| compound | space group | functional | m$_{e}$* [m0] |
|---|---|---|---|
| barium magnesium vanadium fluoride BaMgVF$_{6}$ | C2/c | ML-r2SCAN+U | 0.6 |